A fitted model's guesses for materials that may not exist (not calculations).

We ran ML-r²SCAN+rVV10 on RbCs3Tl4Cl8 (R-3m) and found that its effective hole mass parallel to the ab plane is 3 m₀. When BaSr3ReN5 (P-3) is calculated with ML-r2SCAN, the effective hole mass parallel to the ab plane is 6 m₀. We ran ML-r²SCAN+U on YCrTaO6 (P-31c) and found that its effective hole mass parallel to the ab plane is 5 m₀. We ran ML-r²SCAN+U on CoNb2O6 (P42/mnm) and found that its effective hole mass parallel to the ab plane is 4 m₀. We ran ML-r²SCAN+rVV10 on ZnGaAlSe4 (I-4) and found that its effective hole mass parallel to the ab plane is 0.8 m₀. When YVPaO6 (P312) is calculated with ML-r2SCAN, the effective hole mass parallel to the ab plane is 7 m₀. We ran ML-r2SCAN on Ba2InAlO5 (P63/mmc) and found that its effective hole mass parallel to the ab plane is 1.4 m₀. We ran ML-r²SCAN+rVV10 on Be2SnBr6 (P-42m) and found that its effective hole mass parallel to the ab plane is 1.7 m₀. When Y(HCO2)3 (P31m) is calculated with ML-r²SCAN+rVV10, the effective hole mass parallel to the ab plane is 5 m₀. When MgCaGe2As4 (I-4) is calculated with ML-r2SCAN, the effective hole mass parallel to the ab plane is 0.6 m₀. When Cd3MnSe4 (I-42m) is calculated with ML-r2SCAN, the effective hole mass parallel to the ab plane is 1.1 m₀. We ran ML-r2SCAN on TlSrF4 (I4/mcm) and found that its effective hole mass parallel to the ab plane is 6 m₀.